# Approximate values from a learned model for materials that may not exist (not simulated directly)

| Formula | Symmetry | Method | Remark | Maximum zone-center phonon frequency (no LO-TO splitting) [cm-1] |
|---|---|---|---|---|
| half-Heusler ZrRhSb | - | ML-DFT-r2SCAN | without LO-TO splitting | 206 |
| rubidium molybdenum nitride Rb₂MoN₂ | Ibam | ML-r2SCAN+rVV10 | without LO-TO splitting | 868 |
| cesium erbium magnesium telluride CsErMgTe₃ | Cmcm | ML-DFT-r2SCAN | without LO-TO splitting | 274 |
| lithium cadmium aluminum fluoride LiCdAlF₆ | P6̄c2 | ML-DFT-r2SCAN | without LO-TO splitting | 665 |
| manganese titanium oxide Mn₁₅Ti₄O₂₄ | P3̄m1 | ML-r2SCAN+U | without LO-TO splitting | 711 |
| nickel niobium oxide Ni₃NbO₆ | R3̄ | ML-r2SCAN+U | without LO-TO splitting | 760 |
| U3Zn2Ni4Sn4 | P4mm | ML-DFT-r2SCAN | without LO-TO splitting | 223 |
| manganese iodide MnI | P3̄m1 | ML-r2SCAN+rVV10 | without LO-TO splitting | 200 |
| CaSr₇Ga₄Nb₄O₂₄ | P4̄ | ML-PBE0 | without LO-TO splitting | 854 |
| yttrium iron oxide YFeO | Pnma | ML-DFT-r2SCAN | without LO-TO splitting | 469 |
| intermetallic Zr₆CuBi₂ | P6̄2m | ML-DFT-r2SCAN | without LO-TO splitting | 220 |
| cesium gallium phosphide Cs₃GaP₂ | C2/c | ML-r2SCAN+rVV10 | without LO-TO splitting | 375 |
| AgBiSF2 | C2 | ML-DFT-r2SCAN | without LO-TO splitting | 374 |
| iron scandium fluoride FeScF₅ | C2/c | ML-r2SCAN+U | without LO-TO splitting | 591 |
| beryllium gallium aluminum oxide BeGaAlO₄ | R3̄ | ML-DFT-r2SCAN | without LO-TO splitting | 946 |
| Te₃Se₃ | R3 | ML-r2SCAN+rVV10 | without LO-TO splitting | 193 |
| strontium copper chloride Sr₂CuCl₆ | P1̄ | ML-DFT-r2SCAN | without LO-TO splitting | 293 |
| Ca3LaIn2 | Pmc21 | ML-DFT-r2SCAN | without LO-TO splitting | 180 |
| LiLuTe₂O₈ | P2/c | ML-DFT-r2SCAN | without LO-TO splitting | 809 |
| cerium hafnium thorium selenide Ce₂HfTh₄Se₁₅ | P2₁ | ML-DFT-r2SCAN | without LO-TO splitting | 229 |
| NdTbScAlO₆ | P1̄ | ML-DFT-r2SCAN | without LO-TO splitting | 707 |
| K3GdSb2Te8 | C2/c | ML-r2SCAN+rVV10 | without LO-TO splitting | 183 |
| copper niobium oxide CuNb₂O₆ | Immm | ML-r2SCAN+U | without LO-TO splitting | 835 |
| cesium sodium neptunium sulfide Cs₃NaNp₂S₆ | C2/m | ML-r2SCAN+rVV10 | without LO-TO splitting | 291 |
| Sb₂Te₃ | Pnma | ML-r2SCAN+rVV10 | without LO-TO splitting | 183 |
| calcium tin sulfide CaSnS₂ | P2₁/m | ML-r2SCAN+rVV10 | without LO-TO splitting | 293 |
| Cu(SbF₆)F | Imma | ML-DFT-r2SCAN | without LO-TO splitting | 704 |
| strontium iron rhodium oxide Sr₃FeRhO₆ | R3̄c | ML-r2SCAN+U | without LO-TO splitting | 611 |
| GdSbO4 | C2/c | ML-DFT-r2SCAN | without LO-TO splitting | 735 |
| intermetallic VMo₂Rh₉ | P4/mmm | ML-DFT-r2SCAN | without LO-TO splitting | 249 |
| Ba₂GaAs₂Rh₇ | Pm | ML-DFT-r2SCAN | without LO-TO splitting | 284 |
| intermetallic V₂Co₂GaBi | I4̄2d | ML-DFT-r2SCAN | without LO-TO splitting | 309 |